Task: estimate the ML-r²SCAN result for hexagonal CaSn₃Al₂ (P6/mmm, No. 191).
Answer: plasma frequency 6.9 eV